Output of a DFT surrogate (not first-principles results):

[ML-DFT-r2SCAN] orthorhombic GaInIr (Pnma): lowest plasmon energy = 16 eV
[ML-DFT-r2SCAN] rhombohedral Nd2PdRu3 (R-3m): longitudinal sound velocity vL = 4.4 km/s